* YbSc3(BO3)4 (space group P-1, no. 2): ML-HSE06 refractive index anisotropy (Δn) 0.081
* Na3BiO3 (space group R-3c, no. 167): ML-HSE06 refractive index anisotropy (Δn) 0.066
* Fr9Al4InAg9As11 (space group P-1, no. 2): ML-HSE06 refractive index anisotropy (Δn) 0.203
* KSn4Pb2NO11 (space group P-1, no. 2): ML-r2SCAN refractive index anisotropy (Δn) 0.127
* MgAu2(SeO4)4 (space group Pc): ML-HSE06 refractive index anisotropy (Δn) 0.271
* SnHg2S3ClF (space group C2/c, no. 15): ML-HSE06 refractive index anisotropy (Δn) 0.319
* CaGa2SnN4 (space group Pc, no. 7): ML-r²SCANh, of the electrons alone, at long wavelengths refractive index anisotropy (Δn) 0.057
* Sr(OH)Br (space group Pnma): ML-HSE06 refractive index anisotropy (Δn) 0.029
* SrHfO(BO3) (space group Pnma): ML-HSE06 refractive index anisotropy (Δn) 0.177
* YSCl (space group P2_1/c, no. 14): ML-HSE06 refractive index anisotropy (Δn) 0.154
* ScTa2Be4BO12 (space group Ibam): ML-HSE06 refractive index anisotropy (Δn) 0.058
* Be5O2N2 (space group P6_3/mmc, no. 194): ML-HSE06 refractive index anisotropy (Δn) 0.072